ZrPt5Ga4 in P4/mmm by ML-r²SCAN => elastic stiffness C33 248 GPa
GeAgAl2 in Cmcm by ML-r²SCAN => elastic stiffness C33 129 GPa
Sr2AuAl6P4 in R-3m by ML-r²SCAN => elastic stiffness C33 132 GPa
Ba3Pt3Zn in Cmcm by ML-r²SCAN => elastic stiffness C33 81 GPa
Ti12TaSn3 in Pmmm by ML-r²SCAN => elastic stiffness C33 174 GPa
Zr4GeSiC2 in P-6m2 by ML-r²SCAN => elastic stiffness C33 275 GPa
Sc6PdSb2 in P-62m by ML-r²SCAN => elastic stiffness C33 108 GPa
NdMn2B2 in Fddd by ML-r²SCAN => elastic stiffness C33 192 GPa
Sc2Au6Ge in C2/m by ML-r²SCAN => elastic stiffness C33 166 GPa
BaOs4B4 in P42/n by ML-r²SCAN => elastic stiffness C33 421 GPa
ZrCuGa in I4mm by ML-r²SCAN => elastic stiffness C33 193 GPa
ScHf3Te6 in C2/m by ML-r²SCAN => elastic stiffness C33 93 GPa
Sr3Ni2In3 in C2/m by ML-r²SCAN => elastic stiffness C33 62 GPa
CoNb3(AsO4)6 in P1 by ML-r2SCAN+U => elastic stiffness C33 83 GPa
Ca6CuZn in I4/mmm by ML-r²SCAN => elastic stiffness C33 37 GPa
HfTaAg6 in Pmm2 by ML-r²SCAN => elastic stiffness C33 203 GPa
LaPd2Sn in R-3m by ML-r²SCAN => elastic stiffness C33 101 GPa
AgAuBr3 in I4/mmm by ML-r2SCAN+rVV10 => elastic stiffness C33 40 GPa
CaLaTlTe3 in P21/m by ML-r2SCAN+rVV10 => elastic stiffness C33 48 GPa
MgBi4HgO8 in R3m by ML-r2SCAN+U => elastic stiffness C33 131 GPa
MgGaO(BO3) in Pnma by ML-r2SCAN+rVV10 => elastic stiffness C33 325 GPa
Sr4Nb3O10 in I4/mmm by ML-r²SCAN => elastic stiffness C33 301 GPa
Y4FeGe8 in C2/m by ML-r²SCAN => elastic stiffness C33 143 GPa
Hf5Si4 in P41212 by ML-r²SCAN => elastic stiffness C33 269 GPa
Sr2LaPuTe4 in P2/m by ML-r2SCAN+rVV10 => elastic stiffness C33 66 GPa
BaPd3Al4 in P4/mmm by ML-r²SCAN => elastic stiffness C33 93 GPa
Sn(OH)Br in R-3 by ML-r2SCAN+rVV10 => elastic stiffness C33 28 GPa
LaZn2Ga in Amm2 by ML-r²SCAN => elastic stiffness C33 126 GPa
Hf2Al6SnO15 in P4mm by ML-r²SCAN => elastic stiffness C33 328 GPa
Ca11Pt4O24 in I41/a by ML-r²SCAN => elastic stiffness C33 196 GPa
BaCo2Ga2 in Amm2 by ML-r²SCAN => elastic stiffness C33 91 GPa
La2NiWC in P21/m by ML-r²SCAN => elastic stiffness C33 133 GPa